# ML estimates for known or invented materials (not first-principles results)

Within ML-r2SCAN meta-GGA, Ca₃Au₂Ge₄ (C2/m, monoclinic) is found to have a hyperbolic bandwidth of 0.00 eV.
Mg2Ru5SiGe2 (P4/mbm) was studied in ML-r2SCAN meta-GGA, where its net spin moment equals 0.00 μ_B/atom.